amorphous Si77Sr16Y7 oxide was studied in ML-r2SCAN with HSE06's shift (remark: a learned potential made the glass; this method failed a lab check), where its predicted Tauc gap equals 6.63 eV.

Within ML-r2SCAN with HSE06's shift, amorphous indium-germanium-tellurium (28 at.% In, 32 at.% Ge and 40 at.% Te) (remark: a learned potential made the glass; this method failed a lab check) is found to have a predicted Tauc gap of 0.27 eV.